Estimates for ideal, clean interfaces

Q: What does ML-estimated r²SCAN+rVV10 give for the HoRh(111) (Pm-3m)/Mo₃B₂(110) (P4/mbm) interface?
A: The work of separation is 4.32 J/m².

Task: estimate the ML-estimated r²SCAN+rVV10 result for the Ca₂SnO₄(010) (Pbam)/MnF₂(100) (P4₂/mnm) interface.
Answer: work of separation 1.21 J/m²

Q: What does ML-estimated r²SCAN+rVV10 give for the SrRuO₃(010) (Pnma)/Rh(110) (Fm-3m) interface?
A: The work of separation is 3.19 J/m².

Task: estimate the ML-estimated r²SCAN+rVV10 result for the Sn(101) (I4₁/amd)/Pd₃Sn(110) (Pm-3m) interface.
Answer: work of separation 2.95 J/m²